Calculated results with some random noise added

With approximate HSE06, we obtain for the (F_O–La_Hf) defect complex in monoclinic HfO2 in #14 an E_b for neutral defects (> 0 is attractive) of 5.35 eV.

Calculations on a vacancy of Se next to interstitial H in 2H-WSe2 in P63/mmc with approximate HSE06 yield an E_b for (V_Se-H_i)^{-} from V_Se^{-} + H_i^{0} (> 0 is attractive) of 1.82 eV.

Calculations on La on Sr's site next to Mg on Ti's site in tetragonal SrTiO3 in I4/mcm with approximate HSE06 (remark: sensitive to the host's soft mode; the perfect host can distort, which the reference lacks; the host may rearrange around La_Sr–Mg_Ti(+1); the host may rearrange around Mg_Ti(0)) yield an E_b for (La_Sr-Mg_Ti)^{+} from La_Sr^{+} + Mg_Ti^{0} (> 0 is attractive) of -0.55 eV.

With approximate HSE06, we obtain for the (F_O–Mg_Si) defect complex in alpha-quartz SiO2 (remark: the host may rearrange around F_O–Mg_Si(+2); the host may rearrange around Mg_Si(+1); a lower state of Mg_Si(+1) may be missing) an E_b for (F_O-Mg_Si)^{2+} from F_O^{+} + Mg_Si^{+} (> 0 is attractive) of 1.41 eV.

With approximate HSE06, we obtain for the (F_O–Ga_Al) defect complex in corundum (Al2O3) an E_b for (F_O-Ga_Al)^{+} from F_O^{+} + Ga_Al^{0} (> 0 is attractive) of 0.42 eV.

Calculations on N on O's site next to Sn on Ga's site in InGaZnO4 in P2/m (an ordered alloy) with approximate HSE06 (remark: the host may rearrange around N_O–Sn_Ga(+3); the host may rearrange around N_O(+2)) yield an E_b for (N_O-Sn_Ga)^{3+} from N_O^{2+} + Sn_Ga^{+} (> 0 is attractive) of -0.66 eV.

With approximate HSE06, we obtain for the (C_O–Hf_Zr) defect complex in monoclinic ZrO2 (remark: the host may rearrange around C_O(+4)) an E_b for (C_O-Hf_Zr)^{4+} from C_O^{4+} + Hf_Zr^{0} (> 0 is attractive) of 0.03 eV.

Calculations on the (Al_Ti–Mg_Ti) defect complex in rutile TiO2 in #136 with approximate HSE06 (remark: sensitive to the host's soft mode) yield an E_b for Fermi level in the middle of the gap (> 0 is attractive) of 0.47 eV.

Calculations on the (Ti_Si–C_i) defect complex in 4H-SiC in #186 with approximate HSE06 yield an E_b for (Ti_Si-C_i)^{2+} from Ti_Si^{0} + C_i^{2+} (> 0 is attractive) of 0.74 eV.

Calculations on the (Cl_S–V_S) defect complex in molybdenite (MoS2) in #194 with approximate HSE06 (remark: Cl_S–v_S(+1) has its parts in two layers) yield an E_b for Fermi level at the valence band maximum (> 0 is attractive) of -0.22 eV.

With approximate HSE06, we obtain for the (F_i–F_i) defect complex in Ge an E_b for (F_i-F_i)^{2-} from F_i^{-} + F_i^{-} (> 0 is attractive) of 0.08 eV.

Calculations on the (Ge_Al–Zr_Al) defect complex in AlN with approximate HSE06 yield an E_b for (Ge_Al-Zr_Al)^{2+} from Ge_Al^{+} + Zr_Al^{+} (> 0 is attractive) of -0.47 eV.

Calculations on the (Si_Ge–H_i) defect complex in argutite (GeO2) with approximate HSE06 yield an E_b for Fermi level in the middle of the gap (> 0 is attractive) of 0 eV.

Calculations on the (P_Ge–V_Si) defect complex in zincblende SiGe (an ordered alloy) with approximate HSE06 yield an E_b for (P_Ge-V_Si)^{0} from P_Ge^{+} + V_Si^{-} (> 0 is attractive) of 0.81 eV.

Calculations on the (In_Si–V_Si) defect complex in Si with approximate HSE06 yield an E_b for (In_Si-V_Si)^{2-} from In_Si^{-} + V_Si^{-} (> 0 is attractive) of 1.54 eV.

With approximate HSE06, we obtain for Ga on Hf's site next to Y on Zr's site in HfZrO4 in Pc (an ordered alloy) (remark: the host may rearrange around Ga_Hf–Y_Zr(+2); the host may rearrange around Ga_Hf(+1); the host may rearrange around Y_Zr(+1)) an E_b for (Ga_Hf-Y_Zr)^{2+} from Ga_Hf^{+} + Y_Zr^{+} (> 0 is attractive) of 1.11 eV.

Calculations on Ti on In's site next to a vacancy of O in bixbyite In2O3 in Ia-3 with approximate HSE06 yield an E_b for (Ti_In-V_O)^{+} from Ti_In^{+} + V_O^{+} + e⁻ (> 0 is attractive) of -0.01 eV.

With approximate HSE06, we obtain for the (F_O–Li_Be) defect complex in wurtzite BeO an E_b for (F_O-Li_Be)^{0} from F_O^{+} + Li_Be^{-} (> 0 is attractive) of 1 eV.

Calculations on the (N_O–V_O) defect complex in sinoite (Si2N2O) with approximate HSE06 yield an E_b for (N_O-V_O)^{2+} from N_O^{0} + V_O^{2+} (> 0 is attractive) of 0.07 eV.

With approximate HSE06, we obtain for the (B_Ga–Fe_Ga) defect complex in GaN an E_b for neutral defects (> 0 is attractive) of 0.08 eV.

Calculations on the (Sr_La–V_O) defect complex in hexagonal La2O3 in #164 with approximate HSE06 yield an E_b for (Sr_La-V_O)^{+} from Sr_La^{-} + V_O^{2+} (> 0 is attractive) of 0.36 eV.

With approximate HSE06, we obtain for the (As_Ga–Te_As) defect complex in GaAs an E_b for (As_Ga-Te_As)^{+} from As_Ga^{0} + Te_As^{+} (> 0 is attractive) of 0.6 eV.

With approximate HSE06, we obtain for the (B_Si–Y_Hf) defect complex in zircon-type HfSiO4 an E_b for (B_Si-Y_Hf)^{2-} from B_Si^{-} + Y_Hf^{-} (> 0 is attractive) of 0.13 eV.

With approximate HSE06, we obtain for the (Zn_Ga–Zn_Ga) defect complex in GaSb an E_b for (Zn_Ga-Zn_Ga)^{2-} from Zn_Ga^{-} + Zn_Ga^{-} (> 0 is attractive) of -0.13 eV.